Compound, Space group, Theory, Hole effective mass [m0]
orthorhombic AgK2RbBr4, Cmcm, ML-r2SCAN+rVV10, 4
MgPNS2, R-3, ML-DFT-r2SCAN, 1.9
monoclinic C12H15ClO3S, C2, ML-r2SCAN+rVV10, 10
triclinic C11H17F3N2O2, P-1, ML-r2SCAN+rVV10, 14
cubic Sn2ZnNa2O6, Ia-3, ML-r2SCAN+rVV10, 6
Ge34H26O4, P-1, ML-r2SCAN+rVV10, 0.9
orthorhombic Mg2Ca3SO4, Ima2, ML-DFT-r2SCAN, 1.2
K2LiIrH6, Fm-3m, ML-DFT-r2SCAN, 20
rhombohedral Be4ZnTe5, R3m, ML-r2SCAN+rVV10, 0.5
monoclinic Rb4AgF5, C2/m, ML-DFT-r2SCAN, 13
orthorhombic RuCaSiSe5, Pca2_1, ML-r2SCAN+rVV10, 2.4
rhombohedral NdCsO2, R-3m, ML-DFT-r2SCAN, 2.1